Surrogate-model predictions

At the ML-r2SCAN+rVV10 level, a L12 TmIn3(100)/hexagonal Tb(0001) junction shows a work of separation of 2.46 J/m². At the ML-r2SCAN+rVV10 level, a M-GdNbO4(110)/α-CaF2(111) junction shows a work of separation of 0.83 J/m². At the ML-r2SCAN+rVV10 level, a matlockite-type NdOCl(001)/tetragonal InGaP2(001) [zincblende (100)] junction shows a work of separation of 0.46 J/m². According to ML-r2SCAN+rVV10, an orthorhombic WTe2(001)/monoclinic Nb6C5(11-1) junction has a work of separation of 1.4 J/m². According to ML-r2SCAN+rVV10, a trigonal TiSe2(0001)/NaCl-type LiI(100) junction (remark: this method failed a lab check: work of separation) has a work of separation of 0.24 J/m². According to ML-r2SCAN+rVV10, a half-Heusler NdPdBi(110)/tetragonal SrS2(112) junction has a work of separation of 1.3 J/m². According to ML-r2SCAN+rVV10, an A15 W(100)/tetragonal Ni2B(101) junction has a work of separation of 5.37 J/m². At the ML-r2SCAN+rVV10 level, a cubic PtP2(110)/cubic BaZrO3(110) junction shows a work of separation of 1.43 J/m². At the ML-r2SCAN+rVV10 level, a hexagonal PtSb(10-10)/cubic AlAs(110) junction (remark: this method failed a lab check: work of separation) shows a work of separation of 1.35 J/m². According to ML-r2SCAN+rVV10, a cubic Pd3Sn(100)/trigonal MgBr2(0001) junction (remark: this method failed a lab check: work of separation) has a work of separation of 0.51 J/m². At the ML-r2SCAN+rVV10 level, a tetragonal NbAs(103)/orthorhombic YGe(010) junction shows a work of separation of 1.91 J/m². At the ML-r2SCAN+rVV10 level, a film of Li(110) on Mg-terminated cubic perovskite-type KMgF3(001) (remark: this method failed a lab check: a work of adhesion's change between two substrates) shows a work of separation of 0.59 J/m². At the ML-r2SCAN+rVV10 level, a cubic Si(111)/orthorhombic Au2O3(100) junction shows a work of separation of 4.71 J/m². According to ML-r2SCAN+rVV10, a β-Co(110)/monoclinic MgWO4(010) junction (remark: this method failed a lab check: work of separation) has a work of separation of 0.94 J/m². At the ML-r2SCAN+rVV10 level, a tetragonal CoSn2(110)/rhombohedral RbLuS2(10-14) junction (remark: this method failed a lab check: work of separation) shows a work of separation of 0.61 J/m². At the ML-r2SCAN+rVV10 level, a monoclinic La2Si2O7(011)/tetragonal Si3Ge(112) [diamond structure (110)] junction shows a work of separation of 1.01 J/m². According to ML-r2SCAN+rVV10, Pt(111) on TiO2(101) (rutile structure) (remark: this method failed a lab check: a work of adhesion's change between two substrates) has a work of separation of 1.09 J/m². According to ML-r2SCAN+rVV10, P4/mmm NbRu(101) on Pm-3n Nb3Te(100) has a work of separation of 3.91 J/m². At the ML-r2SCAN+rVV10 level, R-3c Ti2O3(01-12) on 4H SiC(11-20) (remark: this method failed a lab check: work of separation) shows a work of separation of 2.63 J/m². According to ML-r2SCAN+rVV10, an orthorhombic BaPd(111)/trigonal Pr2O2S(01-11) junction (remark: this method failed a lab check: work of separation) has a work of separation of 0.72 J/m². According to ML-r2SCAN+rVV10, a tetragonal TiGa3(001)/tetragonal CsAuCl3(001) junction (remark: this method failed a lab check: work of separation) has a work of separation of 0.41 J/m². According to ML-r2SCAN+rVV10, a hexagonal NbB2(10-11)/B1 LaBi(100) junction has a work of separation of 1.54 J/m². According to ML-r2SCAN+rVV10, a full-Heusler Co2MnGe(110)/cubic Cs2SnCl6(110) junction (remark: this method failed a lab check: work of separation) has a work of separation of 0.96 J/m². At the ML-r2SCAN+rVV10 level, a tetragonal FePt(001)/orthorhombic NiSi(001) junction shows a work of separation of 4.56 J/m². According to ML-r2SCAN+rVV10, Fm-3m HgF2(111) on P4/nmm BiOBr(001) has a work of separation of 0.29 J/m². At the ML-r2SCAN+rVV10 level, a fcc Cu(111)/hexagonal WB2(0001) junction shows a work of separation of 4.19 J/m². At the ML-r2SCAN+rVV10 level, an orthorhombic BaPd(010)/post-perovskite CaPtO3(001) junction (remark: this method failed a lab check: work of separation) shows a work of separation of 2.11 J/m². At the ML-r2SCAN+rVV10 level, a chalcopyrite CuBS2(101)/cubic RbCl(100) junction shows a work of separation of 0.46 J/m². At the ML-r2SCAN+rVV10 level, a cubic AuZn(100)/orthorhombic RuAs2(101) junction (remark: this method failed a lab check: work of separation) shows a work of separation of 2.35 J/m². According to ML-r2SCAN+rVV10, a film of Ni(111) on thortveitite-type Y2Si2O7(111) (remark: this method failed a lab check: a work of adhesion's change between two substrates) has a work of separation of 1.01 J/m². At the ML-r2SCAN+rVV10 level, a tetragonal Zr2Ni(110)/rhombohedral Sr2NI(10-14) junction (remark: this method failed a lab check: work of separation) shows a work of separation of 1.47 J/m². According to ML-r2SCAN+rVV10, Fm-3m TaN(100) on Pbam Ti9Se2(100) has a work of separation of 3.81 J/m².